crystal & theory & remark & hole barrier from the first layer into the second [eV] \\
\hline
K0.5Ag0.5Nb0.75Sb0.25O3/strontium stannate heterojunction, coherently strained to (001)-oriented Y0.5Bi0.5ScO3 & an ML model of a dielectric-dependent hybrid with spin–orbit coupling & this method failed a lab check & 0.77 \\